LaBr2F (P63/mmc)
functional: ML-r²SCAN+rVV10
ΔE_f: -3.1 eV/atom